Machine-learning estimates, not calculations

Calculations on the 0 state of the O_Te-V_Te pair in CdTe (zinc-blende) with ML-estimated r2SCAN yield a rate-limiting migration barrier of 1.67 eV.

Calculations on As on interstitial sites in the +3 charge state in rhombohedral LaAlO3 with ML-estimated r2SCAN yield a migration barrier of 2.05 eV.

Calculations on the Ge interstitial in charge state +4 in fluorite CaF2 with estimated r2SCAN yield an activation energy for migration of 2.42 eV.

With ML-r2SCAN, we obtain for nitrogen migration by the interstitial mechanism in HfO2 in Pca21 (polar orthorhombic, charge -3) an energy barrier for diffusion (excluding formation) of 1.33 eV.

Calculations on Mo_i [+2] in ZnSe (zinc-blende) with estimated r2SCAN yield an energy barrier for diffusion (excluding formation) of 0.97 eV.

With surrogate r2SCAN, we obtain for Be atom at an interstitial site [+2] in zircon, ZrSiO4 a migration enthalpy of 0.4 eV.

Calculations on vacancy-mediated La diffusion in ZnTe in F-43m (zinc-blende, on Zn's site, paired with a vacancy of Zn, charge -1) with estimated r2SCAN yield a migration barrier of 1.66 eV.

With estimated HSE06, we obtain for the 0 state of S substituting O and migrating via a O vacancy in SnO (tetragonal) a hopping barrier for long-range diffusion of 2.09 eV.

Calculations on the +2 state of the Ba_C-V_C pair in C in Fd-3m (diamond-cubic) with ML-predicted r2SCAN yield a kinetic barrier to long-range diffusion of 8.93 eV.

Calculations on interstitial Al diffusion in ZrO2 in P21/c (monoclinic, charge +3) with ML-r2SCAN yield a rate-limiting migration barrier of 2.17 eV.

Calculations on the interstitial Ge atom in charge state 0 in YF3 (orthorhombic) with surrogate HSE06 yield a hopping barrier for long-range diffusion of 0.64 eV.

With ML-HSE06, we obtain for interstitial molybdenum diffusion in InGaAs2 in P-4m2 (ordered zinc-blende, charge +1) a migration barrier of 0.74 eV.